a-LaSiON (31 at.% La, 11.5 at.% Si, 34 at.% O and 23.6 at.% N) by ML-r2SCAN with HSE06's shift (remark: a learned potential made the glass; this method failed a lab check) -> predicted Tauc-plot optical bandgap 3.32 eV
Sn$_{2}$GeRuS$_{8}$ (P6$_{3}$/m, No. 176) by ML-r2SCAN+rVV10 -> heat of formation -0.38 eV per atom
Pd$_{5}$B$_{2}$/GaN (000$\bar{1}$) Schottky junction by ML-r2SCAN meta-GGA -> interface energy per unit area 1.38 J m⁻²
SnSr$_{5}$Te$_{6}$ (C2/m, No. 12), point defect Sn$_{\mathrm{Te}}$ by ML-HSE06 hybrid DFT (remark: further charges may be stable) -> acceptor ionization energy (0/−) 1.37 eV
Cu$_{7}$Mn$_{15}$S$_{2}$O$_{32}$ (I23, No. 197) by ML-HSE06 hybrid DFT -> optical dielectric constant 5.38
SrZr0.5Sn0.5O3/Ba0.5Sr0.5ZrO3 on BiScO3(001) by an ML model of a dielectric-dependent hybrid with spin–orbit coupling (remark: this method failed a lab check) -> VBO (SrZr$_{0.5}$Sn$_{0.5}$O$_{3}$ relative to Ba$_{0.5}$Sr$_{0.5}$ZrO$_{3}$) -0.17 eV
SnZnCu$_{2}$TeSe$_{3}$ (Cm, No. 8), neutral point defect V$_{\mathrm{Cu}}$, copper-rich environment by ML-r2SCAN+rVV10 -> E$_{form}$ 0.22 eV
AuMg$_{2}$Li$_{3}$O$_{6}$ (C2, No. 5) by ML-r2SCAN meta-GGA -> shear modulus μ 65 GPa